Estimates, from a fitted model

Columns: ML-estimated thermal expansion coefficient [10⁻⁶/K]; ML-estimated isotropic shear modulus [gigapascals]
BaRhS3: 12.8, 27.8
Pb₂NiLa₂CO₁₀: 12.5, 44.6
Nd₀.₆Tm₀.₄InO₃: 9.5, 65
PN: 9.7, 59
Al₂Be₃Ge₆S₁₈: 7.9, 22.4
CaLi6O4: 19.4, 64
Hg₃PBr₈: 39.8, 6.0
ZrHf₃O₄: 7.6, 121
SrSiF₆: 20.8, 26.9
TbCa₄Br₃N₂Cl₂: 16.3, 21.4
Li₀.₁₅₉In₀.₀₃Fe₁.₉₇O₀.₇₂₁: 15.5, 54
CeCaO₃: 9.5, 60
Al₀.₂Sn₀.₈: 19.1, 18.4
Ni₀.₀₈Zn₀.₉₂O: 5.5, 45.1
Mn3Eu2(SiO4)3: 7.5, 56
BaCa0.9Sr0.1V2O7: 7.7, 29.3
Na₀.₉₈Fe₀.₃Co₀.₇O₂: 11.2, 74
Mg₂.₉₉Sb₂S₀.₀₁: 22.2, 15.5
Tl₆SrS₄: 22.0, 11.0
Zn₂Sb₂Eu₃CdP₂: 13.7, 30.5
Te₀.₉Se₀.₁: 26.1, 15.5
Al4I: 17.7, 22.1
NaH3SeO5: 27.8, 13.0
As₇.₅₂Zr₀.₄₈S₈.₁: 27.3, 8.6